Throughout this document, values are a machine-learned model's estimates of what the named functional would produce, not calculations or measurements. Some random noise has been added.

Result for the Zn_Si substitutional defect located at the Si (111)/Sc2Pt boundary (remark: an idealized interface), ML-predicted r2SCAN level, best-site segregation energy: -1.0 eV.
The ML-predicted r2SCAN data give the segregation energy per dopant atom for the Cu interstitial at the Ti5Si3/Ge (001) interface (remark: an idealized interface) as -2.03 eV.
In the ML-predicted r2SCAN description of an extra Li atom between lattice sites located at the SiGe (001)/Bi (arsenic type) boundary (remark: an idealized interface), the segregation energy per dopant atom is -0.77 eV.
For the interfacial segregation energy of a substitutional Zn atom in the interfacial region of EuSi2/SiGe (001) (remark: an idealized interface), ML-predicted r2SCAN yields about -0.8 eV.
